Surrogate-model predictions

bcc Li(110) on rutile IrO2(110)
functional: ML-estimated r2SCAN+rVV10
ideal work of separation (W_sep): 3.6 J m⁻²

orthorhombic NiGe(101) on cubic C(110)
functional: ML-estimated r2SCAN+rVV10
remark: this method failed a lab check: work of separation
ideal work of separation (W_sep): 3.81 J m⁻²

BaO(001) covered by Ba(110)
functional: ML-estimated r2SCAN+rVV10
remark: this method failed a lab check: a work of adhesion's change between two substrates
separation work: 0.55 J m⁻²

marcasite-type CuSe2(010) on columbite MgNb2O6(100)
functional: ML-estimated r2SCAN+rVV10
remark: this method failed a lab check: work of separation
ideal work of separation (W_sep): 0.5 J m⁻²

cubic Ti2C(100) on perovskite Ti3AlN(110)
functional: ML-estimated r2SCAN+rVV10
ideal work of separation (W_sep): 3.88 J m⁻²

InTaO4(−111) covered by Pb(111)
functional: ML-estimated r2SCAN+rVV10
remark: this method failed a lab check: a work of adhesion's change between two substrates
separation work: 0.56 J m⁻²

Pm-3m NbIr3(110) on I-42d ZnGeAs2(110)
functional: ML-estimated r2SCAN+rVV10
remark: this method failed a lab check: work of separation
ideal work of separation (W_sep): 3.61 J m⁻²

Hf(0001) on Zr-ended ZrB2(0001) (aluminium diboride structure)
functional: ML-estimated r2SCAN+rVV10
remark: this method has passed no lab check, and failed one on pairs that react
separation work: 3.91 J m⁻²

cubic V3Sb(100) on rhombohedral CdCl2(0001)
functional: ML-estimated r2SCAN+rVV10
remark: this method failed a lab check: work of separation
ideal work of separation (W_sep): 0.58 J m⁻²

fcc Au(100) on tetragonal Hf2Si(101)
functional: ML-estimated r2SCAN+rVV10
ideal work of separation (W_sep): 3.63 J m⁻²

R-3m CuAlO2(01-12) on Pnma LaYO3(100)
functional: ML-estimated r2SCAN+rVV10
ideal work of separation (W_sep): 1.61 J m⁻²

CrB-type NiB(111) on hexagonal Hf5Ge3(0001)
functional: ML-estimated r2SCAN+rVV10
ideal work of separation (W_sep): 3.17 J m⁻²